These calculated values have been blurred a little, so none is exact

## wurtzite GaN, nearest-neighbor pair of substitutional Cd on the Ga sublattice and Be on the Ga site
approximate HSE06 results
E_B (neutral): 0.67 eV

## monoclinic ZrO2, Cl on O's site next to Sc on Zr's site
approximate HSE06 results
0/-1 level, VBM-referenced: 4.78 eV